About these data: all values are estimated by a machine-learned model of the named method and are neither calculated nor measured. Some random noise has been added.

According to ML-estimated r2SCAN, the segregation energy for an interstitial F atom at the boundary between SiGe(110) and a film of Ba (bcc) (remark: an idealized interface) equals -3.5 eV.
Using ML-estimated HSE06, we find that the neutral complex binding energy for a complex of an extra Zn atom between lattice sites and Bi on the S sublattice at nearest-neighbour separation in zinc-blende ZnS is about 3.42 eV.
According to ML-estimated r2SCAN, the film-substrate work of separation (including relaxation, with the impurity remaining on the surface where it is more stable) for C-ended tungsten carbide-type WC(0001) covered first with an amount of B equivalent to 0.86 ML and then with Ca(111) (remark: not checked against measurements) equals 3.3 J/m².
Note on Co(0001) on ZrSiO4(100) (zircon structure) with Cl impurities at 7.6e14 cm⁻² between them (remark: not checked against measurements): work of adhesion (energy per area to part the interface into relaxed surfaces, leaving the impurity where the energy is lower) with ML-estimated r2SCAN is 0.0 J/m².
Question: For the Sn(100)/C-ended tungsten carbide-type WC(0001) interface after the addition of 4.0e14 S atoms per square centimetre (remark: this method has passed no lab check, and failed one on pairs that react), what is the relaxed work of separation (impurity left on the energetically preferred surface) in ML-estimated r2SCAN+rVV10? Answer: 1.4 J/m2.
The ML-estimated r2SCAN functional places the dopant segregation energy (best interface site relative to the semiconductor interior, negative if the interface is preferred) for Nb at an interstitial site where amorphous Ta0.9Nb0.1O2.5 meets Si(001) (remark: an idealized interface; a learned potential made the glass) at about -0.41 eV.
System: Hf0.5Zr0.5O2 in hafnia's polar orthorhombic form, with Hf and Zr in alternate (001) planes containing an extra Na atom between lattice sites and La occupying one Zr site as nearest neighbours; functional: ML-estimated HSE06; pair binding energy (energy of the isolated neutral defects minus that of the neutral pair): 5.03 eV.
Within the ML-estimated r2SCAN approximation, the solute segregation energy (energy with the dopant at its preferred interface site less that with it in the semiconductor) for Te at a site normally held by Si at the interface of Si(001) with an overlayer of GdSi2 (remark: an idealized interface) takes the value about -2.9 eV.
In this work, the bulk-to-interface transfer energy (dopant energy at the best interface site minus that in the semiconductor) for the Hf5Ge3/Si(111) heterointerface hosting Se occupying one Si site (remark: an idealized interface) at the ML-estimated r2SCAN level is -2.21 eV.
The ML-estimated HSE06 functional places the defect-pair binding energy (all species neutral, positive for attraction) for the O_i defect with a vacant Sb site as its nearest neighbour in GaSb (F-43m) at about 2.7 eV.
Checked the ML-estimated r2SCAN interface segregation energy (referenced to the dopant inside the semiconductor, negative if the best interface site attracts it) for Ge occupying one Si site sitting between the LaGe (relaxed from COD 7222537) film and the Si(111) surface (remark: an idealized interface) and got -0.6 eV.
ML-estimated r2SCAN | the Co_i defect at the YGe (CrB type)/Ge(001) interface (remark: an idealized interface) | energy of segregation (dopant at the optimal interface site minus dopant in the semiconductor) | -1.6 eV
The ML-estimated HSE06 pair binding strength (energy by which the neutral pair lies below its separate neutral constituents) for interstitial Au and Ga substituting for Si on neighbouring sites in Si is 1.4 eV.
